1. CsS(101)/FeBO₃(101̄4) stack: ML-r²SCAN+rVV10 (remark: this method failed a lab check) ideal work of separation (W_sep) 0.5 J m⁻²
2. YI₃(0001)/GeSe(001) stack: ML-r²SCAN+rVV10 (remark: this method failed a lab check) ideal work of separation (W_sep) 0.2 J m⁻²
3. Y₂BiO₂(101)/LaGaO₃(001) stack, fit 2: ML-r²SCAN+rVV10 (remark: this method failed a lab check) ideal work of separation (W_sep) 1.5 J m⁻²
4. BaNb₄O₆(001)/NbP(101) stack: ML-r²SCAN+rVV10 (remark: this method failed a lab check) ideal work of separation (W_sep) 1.7 J m⁻²
5. Fm-3m Pt(111) on I41/amd Mo2N(100), fit 4: ML-r²SCAN+rVV10 (remark: this method failed a lab check) ideal work of separation (W_sep) 4.2 J m⁻²
6. NaF(100)/Ni₂In₃(011̄1) stack: ML-r²SCAN+rVV10 (remark: this method failed a lab check) ideal work of separation (W_sep) 0.4 J m⁻²
7. Ag₃Sn(001)/monoclinic ZrO₂(110) stack: ML-r²SCAN+rVV10 (remark: this method failed a lab check) ideal work of separation (W_sep) 0.8 J m⁻²
8. Mo₂C(101)/K(110) stack: ML-r²SCAN+rVV10 (remark: this method failed a lab check) ideal work of separation (W_sep) 1.1 J m⁻²
9. RhSi(110)/Ge₂As₂Te₅(0001) stack: ML-r²SCAN+rVV10 (remark: this method failed a lab check) ideal work of separation (W_sep) 0.8 J m⁻²
10. CoSi(111)/LaMg(100) stack, fit 2: ML-r²SCAN+rVV10 (remark: this method failed a lab check) ideal work of separation (W_sep) 3.4 J m⁻²
11. BeS(110)/BaSb₂O₆(101̄2) stack: ML-r²SCAN+rVV10 (remark: this method failed a lab check) ideal work of separation (W_sep) 1.1 J m⁻²
12. ScF₃(110)/Ca₂Nb₂O₇(110) stack, fit 2: ML-r²SCAN+rVV10 (remark: this method failed a lab check) ideal work of separation (W_sep) 1.0 J m⁻²
13. HgF₂(111)/Ca₃WO₆(001) stack: ML-r²SCAN+rVV10 (remark: this method failed a lab check) ideal work of separation (W_sep) 1.6 J m⁻²
14. PtSi(011)/GaAs(111)B stack: ML-r²SCAN+rVV10 (remark: this method failed a lab check) ideal work of separation (W_sep) 1.7 J m⁻²
15. P-3m1 Pr2O2Se(01-11) on P63/m Si3N4(10-10): ML-r²SCAN+rVV10 (remark: this method failed a lab check) ideal work of separation (W_sep) 1.8 J m⁻²
16. P-1 HfZrO4(001) [baddeleyite (001)] on Ia-3 Y2O3(110): ML-r²SCAN+rVV10 (remark: this method failed a lab check) ideal work of separation (W_sep) 2.2 J m⁻²